Surrogate-model predictions

At the ML-DFT-HSE06 level, Ba on Al's site next to interstitial K in alpha-Al2O3 (R-3c) (remark: shallow levels aren't counted) shows a (0/2-) charge transition level above the VBM of 7.96 eV.